Wherever a method is named below, the value is a machine-learned estimate of what it would give, not a calculation or measurement. Some random noise has been added.

In the case of a dopant-vacancy complex of composition Sn4V in silicon after capturing the Zn_i defect, the interstitial binding energy (relative to the existing neutral cluster and a distant neutral interstitial, positive if bound) from ML-estimated HSE06 is 2.1 eV.
For the H_i defect trapped by a dopant-vacancy complex of composition Al2V in Ge (Fd-3m) (remark: all defects neutral), the binding energy of the added interstitial expected from ML-estimated HSE06 is 1.92 eV.
The relaxed work of separation (cost per unit area of detaching the film, with the impurity on the more favourable face) obtained with ML-estimated r2SCAN for the Au(001)/NiGe(011) (MnP structure) boundary decorated with 3.7e14 atoms/cm² of C (remark: not checked against measurements) is 1.8 J/m².
The ML-estimated r2SCAN number for the dopant segregation energy (best interface site relative to the semiconductor interior, negative if the interface is preferred) of the Pt2Si (ThH2 type)/Si(110) interface with Na at an interstitial site (remark: an idealized interface) is -0.7 eV.
Checked the ML-estimated r2SCAN film-substrate work of separation (including relaxation, with the impurity remaining on the surface where it is more stable) for a film of TiAl(101) on IrO2(100) (rutile structure) with H at 12.7 atoms per nm² at the interface (remark: not checked against measurements) and got 3.7 J/m².
In ML-estimated r2SCAN, the relaxed work of separation (cost per unit area of detaching the film, with the impurity on the more favourable face) associated with Co-ended CoSi(111) (FeSi structure) covered first with 11.1 atoms of Cr per square nanometre and then with Mo(110) (remark: not checked against measurements) is 4.19 J/m2.
For the C_Si substitutional defect at the Si(111) face beneath a layer of IrGa (remark: an idealized interface), the dopant segregation energy expected from ML-estimated r2SCAN is about -0.8 eV.
When Mn at an interstitial site adjacent to a single Y atom replacing Si in Si3N4 (P63/m) (remark: all defects neutral) is treated with ML-estimated HSE06, the pair binding energy is about 4.35 eV.
The predicted relaxed separation work (lower of the values for leaving the impurity on the film or on the substrate) for the Sr(111)/TaN-ended Ta2N(-12-11) (ε-Fe2N structure) boundary decorated with 0.71 ML of S (remark: this method has passed no lab check, and failed one on pairs that react), using ML-estimated r2SCAN+rVV10, is 1.43 J/m2.
Next is the Re (hcp)/Si(111) interface with an extra H atom between lattice sites (remark: an idealized interface), where ML-estimated r2SCAN puts the interfacial dopant segregation energy at -1.25 eV.
The short answer is that the ML-estimated HSE06 pair binding energy (neutral charge states, negative if unbound) for one Ta atom in an interstitial position and As at a site normally held by S side by side in bulk 2H-MoS2 is 1.8 eV.
Modelling Pt2Ge on Si(111) with one C atom in an interstitial position at the interface (remark: an idealized interface) with ML-estimated r2SCAN, one finds that the energy of segregation (dopant at the optimal interface site minus dopant in the semiconductor) is -1.9 eV.
The ML-estimated HSE06 result for the pair dissociation energy (energy needed to split the neutral pair into isolated neutral defects) of the Ag interstitial and P substituting for Si in adjacent positions in the SiGe lattice is 0.42 eV.
The ML-estimated HSE06 value of the pair dissociation energy (energy needed to split the neutral pair into isolated neutral defects) for a complex of the Au_Si substitutional defect and Ca on a host lattice site at nearest-neighbour separation in Si (Fd-3m) is about 1.5 eV.
